| crystal | symmetry | theory | effective mass (holes) [mₑ] |
|---|---|---|---|
| lead metatantalate (PbTa2O6) | C2/c, no. 15 | ML-r²SCAN | 1.47 |